Compound & Functional & Remark & Electron barrier [eV] \\
\hline
Fm-3m Pd(111) on F-43m ScPdSb(110) & ML-r²SCAN+rVV10 with HSE06 band edges & this method failed a lab check & 0.44 \\
ScGe2(010) [Cmcm]/CaF2(111) [Fm-3m] & ML-r²SCAN+rVV10 with HSE06 band edges & this method failed a lab check & 1.87 \\
MoP(0001) [P-6m2]/Ge(111) [Fd-3m] & ML-r²SCAN+rVV10 with HSE06 band edges & this method failed a lab check & 0.61 \\
LaCuO3(01-12) [R-3c]/C(100) [Fd-3m] & ML-r²SCAN+rVV10 with HSE06 band edges & this method failed a lab check & 4.19 \\
Hf3AlN(021) [Cmcm]/Cs2Se3(110) [Cmc2_1] & ML-r²SCAN+rVV10 with HSE06 band edges & this method failed a lab check & 1.11 \\
NdGa2(10-12) [P6/mmm]/Ca4Al6O13(100) [I-43m] & ML-r²SCAN+rVV10 with HSE06 band edges & this method failed a lab check; 4f levels left out & 0.61 \\
Sn(110) [I4_1/amd]/AlSe(0001) [P6_3/mmc] & ML-r²SCAN+rVV10 with HSE06 band edges & this method failed a lab check & 0.77 \\
Hf(10-10) [P6_3/mmc]/AgAlTe2(101) [I-42d] & ML-r²SCAN+rVV10 with HSE06 band edges & this method failed a lab check & 0.91 \\
Fm-3m Au(110) on F-43m AgI(110) & ML-r²SCAN+rVV10 with HSE06 band edges & this method failed a lab check & 1.25 \\
CoSi(110) [P2_13]/Sr3SiO(010) [Pnma] & ML-r²SCAN+rVV10 with HSE06 band edges & this method failed a lab check & 0.89 \\
Sb(0001) [R-3m]/BeTe(100) [F-43m], fit 2 & ML-r²SCAN+rVV10 with HSE06 band edges & this method failed a lab check & 1.97 \\
NbTe2(20-1) [C2/m]/MgO2H2(0001) [P-3m1] & ML-r²SCAN+rVV10 with HSE06 band edges & this method failed a lab check & 5.38 \\